# Learned estimates of DFT results (not simulated directly)

ML-r2SCAN+rVV10 predicts that P63/mmc Ti(10-10) on P-3m1 SrMg2As2(0001) (remark: this method failed a lab check) has a work of separation of 2.01 J m⁻².

ML-r2SCAN+U gives triclinic Mg3In4(VO4)6 (space group P-1, #2) a predicted band gap Eg of 3.32 eV.